# Output of a DFT surrogate for materials that may not exist (not calculations)

compound & symmetry & system & theory & remark & change of the net moment by a vacancy [μB] \\
\hline
Ag₃Sc₂V₃O₁₂ & Ia3̄d & neutral oxygen vacancy defect (Va(O)) & ML-DFT (r2SCAN) & - & -0.004 \\
Li₃AlV₂O₈ & R3 & neutral oxygen vacancy defect (Va(O)) & ML-DFT (r2SCAN) & - & 0.974 \\
CdLa2Se4 & Fd-3m & neutral Se vacancy & ML-DFT (r2SCAN) & - & 0.004 \\
Rb₉Hg₅TlTe₅ & I4̄ & neutral tellurium vacancy defect (Vac(Te)) & ML-r2SCAN+rVV10 & - & -0.003 \\
Pa₂VO₆ & P4₂/mnm & neutral oxygen vacancy defect (Va(O)) & ML-DFT (r2SCAN) & - & 0.120 \\
ScPt₃Zn₂ & P4/mmm & neutral platinum vacancy defect (Vac(Pt)) & ML-DFT (r2SCAN) & - & 0.000 \\
Ce₃AlGa₂Se₆S₃ & C2 & neutral selenium vacancy defect (Vac(Se)) & ML-r2SCAN+rVV10 & - & 0.010 \\
CuCr₃S₅ & Pna2₁ & neutral sulfur vacancy defect (Vac(S)) & ML-DFT (r2SCAN) & - & 1.706 \\
ordered HgS₀.₈Se₀.₂ & R3m & neutral mercury vacancy defect (Vac(Hg)) & ML-r2SCAN+rVV10 & - & 0.000 \\
Fe₅V₄ & I4/mmm & neutral iron vacancy defect (Va(Fe)) & ML-DFT (r2SCAN) & - & -2.025 \\
Cr₅Ag₃ & I4/mcm & neutral chromium vacancy defect (Vac(Cr)) & ML-DFT (r2SCAN) & - & 2.954 \\
Si₃Pt₂Ga₂ & Pbcm & neutral silicon vacancy defect (Vac(Si)) & ML-DFT (r2SCAN) & - & -0.001 \\
NaAu₆Ga₄ & P6̄m2 & neutral gallium vacancy defect (Vac(Ga)) & ML-DFT (r2SCAN) & - & -0.001 \\
KBiS2 & Ama2 & neutral Bi vacancy & ML-r2SCAN+rVV10 & - & 1.001 \\
Li₄ZnO₃ & R3̄m & neutral oxygen vacancy defect (Vac(O)) & ML-DFT (r2SCAN) & - & -0.002 \\
B₃CaRu₂O₉ & P6₃/mmc & neutral oxygen vacancy defect (Vac(O)) & ML-DFT (r2SCAN) & - & 0.010 \\
Rb2TaCuS4 & P-3m1 & neutral Cu vacancy & ML-DFT (r2SCAN) & - & 0.005 \\
FeNi3Pt2 & Cmmm & neutral Fe vacancy & ML-DFT (r2SCAN) & - & -3.358 \\
Ho₂MnSe & Cmcm & neutral selenium vacancy defect (Vac(Se)) & ML-DFT (r2SCAN) & 4f moments left out & 0.015 \\
Cs4BeGa3Ti3O12(NbO4) & P1 & neutral O vacancy & ML-DFT (r2SCAN) & - & -0.005 \\
Ba₄Zn₁₂CoRu₇ & Cmmm & neutral zinc vacancy defect (Vac(Zn)) & ML-DFT (r2SCAN) & - & 0.030 \\
K₄La₃NpS₈ & P2₁/c & neutral neptunium vacancy defect (Vac(Np)) & ML-r2SCAN+rVV10 & - & -3.149 \\
Ba₈Sb₅Br & I4̄ & neutral barium vacancy defect (Vac(Ba)) & ML-r2SCAN+rVV10 & - & 0.009 \\
Ra₆Sr₄As₂P₃Br₅ & P1 & neutral bromine vacancy defect (Vac(Br)) & ML-r2SCANh & - & 0.928 \\
Sr₂CoO₄ & I4/mmm & neutral oxygen vacancy defect (Vac(O)) & ML-DFT (r2SCAN) & - & 1.306 \\
Ti₂BaSiTe₂Se₂ & C2 & neutral selenium vacancy defect (Vac(Se)) & ML-r2SCAN+rVV10 & - & 0.009 \\
LaAuSb2 & P4/nmm & neutral Au vacancy & ML-r2SCAN+rVV10 & - & 0.000 \\
K₅Ba₃C₄Hf₄O₂₄ & P4̄3m & neutral oxygen vacancy defect (Vac(O)) & ML-DFT (r2SCAN) & - & -0.099 \\
Tl3GaCuSbTe2 & Cmc21 & neutral Cu vacancy & ML-DFT (r2SCAN) & - & 0.001 \\
C8H12N6NiO6 & P21/c & neutral O vacancy & ML-hybrid DFT (HSE06) & - & 0.004 \\
Ti₃N₄ & Pnma & neutral nitrogen vacancy defect (Vac(N)) & ML-DFT (r2SCAN) & - & 0.005 \\
YAg₂Al₃ & P6/mmm & neutral aluminum vacancy defect (Vac(Al)) & ML-DFT (r2SCAN) & - & -0.001 \\